Crystal & Space group & Case & Functional & Remark & Transition level above valence band (0/-1) [eV] \\
\hline
Be4Ga3Si4C3N7 & P-1 & Al on C's site & ML-r2SCAN with HSE06 band edges & further charges may be stable & 2.32 \\
ScAsS₃ & Pnma, no. 62 & substitutional Fe impurity at the Sc site & ML-r2SCAN+rVV10 with HSE06 band edges & further charges may be stable & 1.06 \\
Hg₃MoN₄ (mercury molybdenum nitride) & Pmn2₁, no. 31 & Mo-on-Hg antisite defect & ML-hybrid DFT (HSE06) & further charges may be stable & 1.42 \\
Ag₂Ga₂SeS₃ & C2, no. 5 & vacancy on the Ag sublattice & ML-hybrid DFT (HSE06) & further charges may be stable & 0.06 \\
InGaAs2 & P-4m2 & Se on As's site & ML-r2SCAN+rVV10 with HSE06 band edges & further charges may be stable & 1.12 \\
KCuS (potassium copper sulfide) & Pnma, no. 62 & substitutional N impurity at the S site & ML-hybrid DFT (HSE06) & further charges may be stable & 1.94 \\
Zn₂SnSiSb₄ & I4̄, no. 82 & substitutional Cr impurity at the Sn site & ML-r2SCAN with HSE06 band edges & further charges may be stable & 0.26 \\
CuSbS₃ & R3̄, no. 148 & substitutional Ga impurity at the Sb site & ML-r2SCAN+rVV10 with HSE06 band edges & further charges may be stable & 0.23 \\
Sb₂O₃ (antimony trioxide) & Cmc2₁, no. 36 & vacancy on the Sb sublattice & ML-r2SCAN with HSE06 band edges & further charges may be stable & 1.02 \\
Al₅Ga₂₁AsP₂₅ & F4̄3m, no. 216 & substitutional C impurity at the P site & ML-hybrid DFT (HSE06) & further charges may be stable & 0.05 \\
CdIn₂GeAs₄ & I4̄2m, no. 121 & substitutional C impurity at the As site & ML-r2SCAN+rVV10 with HSE06 band edges & further charges may be stable & 0.00 \\
ZnHgGe2Sb4 & I-4 & Co on Zn's site & ML-hybrid DFT (HSE06) & further charges may be stable & 0.24 \\
barytocalcite barium calcium carbonate & - & vacancy on the O sublattice & ML-r2SCAN with HSE06 band edges & further charges may be stable & 5.49 \\
La2ZnPtO6 & P21/c & Y on La's site & ML-hybrid DFT (HSE06) & further charges may be stable & 3.13 \\
Sr2ScGaO5 & Ima2 & N on O's site & ML-DD-RSH-CAM & further charges may be stable & 2.69 \\
Ag2Zr(SeO3)2F2 & Cmce & Al on Zr's site & ML-r2SCAN with HSE06 band edges & further charges may be stable & 1.14 \\
YScO2Se & P21/m & Mn on Sc's site & ML-r2SCAN with HSE06 band edges & further charges may be stable & 1.18 \\
CsNaCd₃O₄ (cesium sodium cadmium oxide) & Cm, no. 8 & Cs-on-Na antisite defect & ML-r2SCAN with HSE06 band edges & further charges may be stable & 2.46 \\
LiCu₃AlSbO₆ & C2, no. 5 & substitutional C impurity at the O site & ML-r2SCAN with HSE06 band edges & further charges may be stable & 1.25 \\
C₇H₁₀N₂ & P2₁/c, no. 14 & vacancy on the H sublattice & ML-hybrid DFT (HSE06) & further charges may be stable & 2.00 \\
SiS₂ (silicon disulfide) & I4̄2d, no. 122 & substitutional As impurity at the Si site & ML-hybrid DFT (HSE06) & further charges may be stable & 2.24 \\
HfSe2 & P-3m1 & Nb on Hf's site & ML-hybrid DFT (HSE06) & further charges may be stable & 0.88 \\
HfTiO₄ (hafnium titanate) & P1̄, no. 2 & substitutional vanadium impurity at the Hf site & ML-r2SCAN with HSE06 band edges & further charges may be stable & 2.85 \\
Ga4SnS7 & Pc & Mg on Ga's site & ML-hybrid DFT (HSE06) & further charges may be stable & 0.67 \\
Nb₄Zn₃Te₉Se₄ & Pbam, no. 55 & substitutional F impurity at the Se site & ML-r2SCAN with HSE06 band edges & further charges may be stable & 0.78 \\
Zn₂TeSe & P3m1, no. 156 & substitutional C impurity at the Te site & ML-r2SCAN+rVV10 with HSE06 band edges & further charges may be stable & 0.27 \\
Li2CdGeS4 & Pmn21 & S vacancy & ML-DD-RSH-CAM & further charges may be stable & 3.74 \\
CaSc₂TiO₆ (calcium scandium titanium oxide) & R3, no. 146 & H interstitial & ML-r2SCAN with HSE06 band edges & further charges may be stable & 4.44 \\
AlGa₃P₄ (aluminum gallium phosphide) & P4̄3m, no. 215 & P self-interstitial & ML-r2SCAN with HSE06 band edges & further charges may be stable & 1.34 \\
Ga5As3Se3 & Pmm2 & N on Se's site & ML-r2SCAN with HSE06 band edges & further charges may be stable & 0.22 \\
GePO₃F & P2₁/c, no. 14 & Ge self-interstitial & ML-DD-RSH-CAM & further charges may be stable & 4.82 \\
AsC2N3 & Cmcm & B on As's site & ML-r2SCAN+rVV10 with HSE06 band edges & further charges may be stable & 2.69 \\